Estimated by a model fitted to DFT

We ran ML-estimated r²SCAN+rVV10 on Ta2B(101) on Ti5Te4(110) and found that its work of separation is 2.07 J/m².
When Pt3Ge(112) on PbTe(110) is calculated with ML-estimated r²SCAN+rVV10 (remark: this method failed a lab check: work of separation), the work of separation is 1.48 J/m².
We ran ML-estimated r²SCAN+rVV10 on Pd2Si(11-21) on KAgO(101) (remark: this method failed a lab check: work of separation) and found that its work of separation is 1.45 J/m².
We ran ML-estimated r²SCAN+rVV10 on SrMg(111) on B(10-11) (remark: this method failed a lab check: work of separation) and found that its work of separation is 2.82 J/m².